Surrogate-model predictions

4H-SiC, F-on-Si substitution and B at a site normally held by Si on neighbouring sites by surrogate HSE06 -> binding energy (attraction positive) for B_Si(-1) + F_Si(-1) → B_Si–F_Si(-2) 0.21 eV
wurtzite AlN, complex of arsenic in place of one aluminum atom and carbon replacing a nitrogen atom by estimated HSE06 (remark: shallow levels aren't counted) -> E(+2/+1) − E_VBM 0.06 eV